{"formula": "Ba2GeS4", "sg": "Pmn21", "xc": "ML-r²SCAN", "bulk modulus [GPa]": 34.2}